Rough figures, taken from calculations and perturbed at random

approximate HSE06 gives a complex of germanium in place of one gallium atom and magnesium replacing a gallium atom in wurtzite GaN a binding energy in the neutral charge state of 3.85 eV.